# Machine-learning estimates for materials that may not exist (not first-principles results)

ML-DFT-r2SCAN predicts that La3As (C2/c) has an interband ε2 (1 eV) of 41.2.

ML-r2SCAN+rVV10 gives the Pd(111)–Ti-terminated Ti2SnC(0001) (211 MAX structure) interface (remark: this method failed a lab check) a contact angle of 0 degrees.